These calculated values have been blurred a little, so none is exact

* wurtzite GaN, H_i interstitial beside F replacing a N atom: approximate HSE06 binding energy for all-neutral constituents 2.11 eV
* monoclinic HfO2 (P21/c), Sc on the Hf site paired with a Ta atom occupying a Hf site: approximate HSE06 binding energy evaluated at the conduction band's bottom -0.21 eV
* Hf0.5Zr0.5O2 in hafnia's polar orthorhombic form, with Hf and Zr in alternate (001) planes, nearest-neighbour pair of Mg occupying one Hf site and La occupying one Zr site: approximate HSE06 (remark: the host may rearrange around La_Zr–Mg_Hf(-1); the host may rearrange around Mg_Hf(0)) fixed-charge binding energy for La_Zr(-1) + Mg_Hf(0) → La_Zr–Mg_Hf(-1) 0.87 eV
* hafnon (HfSiO4), N_O-P_Si complex: approximate HSE06 binding energy for N_O(-1) + P_Si(+1) → N_O–P_Si(0) 1.45 eV
* alpha-quartz SiO2 (P3221), 1NN complex of As substituting for Si with N substituting for O: approximate HSE06 binding energy of the complex formed via As_Si(+1) + N_O(0) → As_Si–N_O(+1) 0.61 eV
* 4H-SiC (P63mc), As on the Si site next to a F interstitial: approximate HSE06 binding energy (attraction positive) for As_Si(+1) + F_i(-1) → As_Si–F_i(0) 0 eV
* alpha-Al2O3, Ga_Al-Mg_Al pair: approximate HSE06 charge-conserving binding energy for Ga_Al(0) + Mg_Al(0) → Ga_Al–Mg_Al(0) -0.18 eV